Machine-learning estimates, not calculations

Crystal & Space group & Case & Method & Migration barrier [eV] \\
\hline
monoclinic ZrO$_{2}$ & No. 14 & vacancy-mediated I diffusion on the O sublattice, singly negative & ML-estimated r2SCAN & 3.29 \\
4H-SiC & No. 186 & Co diffusing interstitially, doubly positive & ML-predicted r2SCAN & 2.25 \\